Estimated by a model fitted to DFT

[ML-predicted r2SCAN+rVV10] SrHCl(001) on LiF(100): work of separation = 0.2 J m⁻²
[ML-predicted r2SCAN+rVV10] Pd3Sn(100) on YSb(100): work of separation = 2.6 J m⁻²
[ML-predicted r2SCAN+rVV10] Fm-3m ScSe(100) on F-43m SiGe(110) (remark: this method failed a lab check: work of separation): work of separation = 1.7 J m⁻²
[ML-predicted r2SCAN+rVV10] PbS(100) on MgAl2O4(100): work of separation = 1.3 J m⁻²
[ML-predicted r2SCAN+rVV10] Pm-3n Nb3Sn(100) on Pm-3m TbMg(100): work of separation = 2.9 J m⁻²
[ML-predicted r2SCAN+rVV10] Cu3TaS4(100) on LiBr(100): work of separation = 0.6 J m⁻²
[ML-predicted r2SCAN+rVV10] TiO2-ended BaTiO3(001) (cubic perovskite structure) with a CuPd(110) overlayer (remark: this method failed a lab check: a work of adhesion's change between two substrates): work of separation = 1.4 J m⁻²
[ML-predicted r2SCAN+rVV10] TiRu(100) on Hf2Ge(101): work of separation = 4.2 J m⁻²